Surrogate-model predictions

1. Fd-3m TiW(110) [bcc (110)] on P4/mmm FeNi(101): surrogate r2SCAN+rVV10 work of separation 4.8 J/m²
2. copper gallium oxide (01-12) [R-3m] with a TbHg (100) [Pm-3m] overlayer: surrogate r2SCAN+rVV10 (remark: this method failed a lab check: work of separation) work of separation 2.5 J/m²
3. titanium (0001) [P6_3/mmc] with a PaAs (100) [Fm-3m] overlayer: surrogate r2SCAN+rVV10 work of separation 3.1 J/m²
4. Pm-3m Ba3SnO(111) on P63/mmc Zr(0001): surrogate r2SCAN+rVV10 work of separation 2.2 J/m²